* BaIn2O4 (P2_1/m, no. 11), Mg_In defect, in the growth regime where the defect forms most readily: ML-r2SCAN with HSE06 band edges (remark: further charges may be stable) midgap formation energy 0.50 eV
* trigonal MgAl2C2(0001) on top of cubic K3OI(100): ML-r2SCAN+rVV10 (remark: this method failed a lab check) interfacial work of separation 0.98 J/m^2
* a-MgGaOxNy (Mg:Ga = 62:38, O:N = 88:12): ML-r2SCAN (remark: a learned potential made the glass) ΔE_form -2.30 eV per atom
* YSn3 on ZnO(10-10): ML-r2SCAN with HSE06 band edges (remark: this method failed a lab check) electron Schottky barrier -0.23 eV
* IrSr9Si8 (P2_1, no. 4): ML-r2SCAN ΔE_f -0.54 eV per atom
* a-Hf0.78Te0.16Sr0.06O1.94: ML-r2SCAN (remark: a learned potential made the glass) low-frequency dielectric constant 17.9
* TaIr deposited on AlGaN2(10-10): ML-r2SCAN with HSE06 band edges (remark: this method failed a lab check) electron Schottky barrier 1.73 eV
* In2Fe3Ru (R-3m, no. 166): ML-r2SCAN estimated band-gap energy 0.00 eV